Predictions of a model fitted to DFT for possibly hypothetical materials

When Al$_{4}$AsP$_{3}$ (124) in Amm2 is calculated with ML-r2SCAN+rVV10, the surface energy σ is 1.14 J m⁻².
When a substitutional Sb impurity at the Ir site (SbIr) in As$_{8}$Bi$_{7}$IrS$_{24}$ in P1 (in the growth regime where the defect forms most readily) is calculated with ML-r2SCAN+rVV10 with HSE06 band edges (remark: further charges may be stable), the formation energy (E$_{F}$ = E$_{g}$/2) is 0.28 eV.
When BiCs$_{2}$Ge$_{2}$N$_{3}$O$_{6}$ in Pca2$_{1}$ (at T = 300 K) is calculated with ML-r2SCAN meta-GGA, the κ$_{lat}$ without phonon-isotope scattering is 0.68 W m-1 K-1.
When Al$_{0.79}$Si$_{0.12}$P$_{0.09}$O$_{1.65}$ glass is calculated with ML-r2SCAN+rVV10 (remark: a learned potential made the glass), the ΔE$_{f}$ is -3.09 eV/atom.
When La4Ag6O19 in I23 is calculated with ML-r2SCAN meta-GGA, the ω$_{p}$ is 0.94 eV.
When Cs$_{2}$GeTe$_{3}$ in C2/m is calculated with ML-r2SCAN+rVV10, without spin-orbit coupling, averaged at 300 K, over all directions, the average hole effective mass is 1.44 m_e.
When the Ta$_{0.9}$Al$_{0.1}$O$_{1.75}$N$_{0.44}$–GaN interface is calculated with ML-r2SCAN with hybrid band edges (remark: a learned potential made the glass; this method failed a lab check), the conduction band offset (CBO, barrier for electrons) is 0.88 eV.
We ran ML-r2SCAN meta-GGA on AlIn3Se3S3 in P21 and found that its estimated energy gap is 1.80 eV.
When the interface of GaAs with InAs$_{1-x}$P$_{x}$ (x = 0.75), coherently strained to (110)-oriented GaAs is calculated with ML-HSE06 + spin-orbit coupling (remark: this method failed a lab check), the ΔE$_{c}$ (InAs$_{0.25}$P$_{0.75}$ relative to GaAs) is -0.20 eV.
We ran ML-r2SCAN+rVV10 on the (100) surface of Ca3AlN3 in Pnma (from the bulk band edges) and found that its E$_{vac}$ − E$_{VBM}$ is 2.39 eV.
When the SiO$_{2}$–ZrW interface is calculated with ML-r2SCAN meta-GGA (remark: a learned potential made the glass; this method failed a lab check), the EWF is 3.66 eV.
We ran ML-r2SCAN+rVV10 on Ir(001) on ReB$_{2}$(11$\bar{2}$0) (remark: this method failed a lab check) and found that its separation work is 5.91 J m⁻².
We ran ML-r2SCAN+rVV10 on C14H14I2Pt in C2/c and found that its electron effective mass is 2.72 m_e.
We ran an ML model of the study of a defect (r2SCAN+rVV10, against HSE06's band edges) on Te vacancy in RbBa2ScTe4 in Cmmm (remark: further charges may be stable) and found that its defect formation energy E$_{f}$ (E$_{F}$ at midgap, most favorable chemical potentials) is 0.45 eV.
When CsGaS$_{2}$ (110) in I$\bar{4}$2d is calculated with ML-r2SCAN+rVV10, the E$_{vac}$ − E$_{VBM}$ is 5.12 eV.
We ran an ML model of the study of adsorption in HSE06 (starting from r2SCAN's structures) on Ga$_{4}$Y$_{2}$Zr$_{3}$ (11$\bar{2}$0) in P3m1 and found that its ΔE$_{ads}$(OH) at the HSE06 level is -2.55 eV.
We ran ML-r2SCAN+rVV10 with HSE06 band edges on Pb(001) on Y$_{2}$Si$_{2}$O$_{7}$(110) and found that its n-SBH is 2.58 eV.
We ran ML-r2SCAN+rVV10 on a neutral Te vacancy in Sc5Pr4Te in I4/m (Te-rich) and found that its ΔE$_{f}$ is 4.44 eV.
We ran ML-r2SCAN+rVV10 on amorphous Ge59N41 oxide (remark: a learned potential made the glass) and found that its ΔE$_{f}$ is -1.52 eV/atom.
We ran ML-r2SCAN meta-GGA on In and Pd on each other's sites in Pd2In in Pnma (charge: 0) and found that its antisite pair formation energy (nearby sites) is 1.35 eV.
We ran ML-r2SCAN meta-GGA on Pt$_{2}$Ru$_{3}$Zn$_{4}$ in C2/m and found that its formation energy per atom is -0.20 eV/atom.
We ran ML-r2SCAN meta-GGA on Ca$_{2}$MnPd$_{9}$ in I$\bar{4}$ and found that its formation energy per atom is -0.44 eV/atom.
We ran ML-r2SCAN meta-GGA on amorphous Ti79La21 oxynitride with 49% N (remark: a learned potential made the glass) and found that its static relative permittivity ε$_{r}$ is 33.5.
When B$_{9}$LiO$_{15}$Sr in R3c is calculated with ML-r2SCAN meta-GGA, the electron effective mass is 0.65 m_e.
When monolayer WSe2 on HfSiS is calculated with ML-r2SCAN+rVV10 with HSE06 band edges (remark: this method failed a lab check), the n-SBH is 1.27 eV.
When the (10-12) surface of Al10Co3Si11 in P3 is calculated with ML-r2SCAN meta-GGA, the surface energy σ is 1.27 J m⁻².
We ran ML-r2SCAN+U on AgLa$_{3}$O$_{5}$ in C2/m and found that its direction-averaged coefficient of linear thermal expansion (CLTE) at room temperature is 6.9 ppm/°C.
We ran ML-r2SCAN, quasi-harmonic to first order on Sm7ZnCu16Si16 in Cmmm and found that its r²SCAN orientation-averaged coefficient of linear thermal expansion at room temperature is 12.5 ppm/°C.
When Ag$_{2}$CrF$_{5}$ in C2/c is calculated with ML-r2SCAN+U, the electron effective mass is 0.79 m_e.
When the Al$_{2}$O$_{3}$–TiBa interface, with 2 O/nm² at the interface is calculated with ML-r2SCAN meta-GGA (remark: a learned potential made the glass; this method failed a lab check), the EWF is 3.11 eV.
When a substitutional C impurity at the Se site (CSe) in AISe (AgInSe$_{2}$) in I$\bar{4}$2d is calculated with ML-r2SCAN+rVV10 with HSE06 band edges (remark: further charges may be stable), the (−/0) CTL above the VBM is 0.46 eV.
When AlO$_{19}$Sb$_{7}$ in C2 (temperature: 300) is calculated with ML-r2SCAN meta-GGA, the isotope-pure κ$_{ph}$ at room temperature, averaged over directions (BTE, r2SCAN) is 12.5 W m-1 K-1.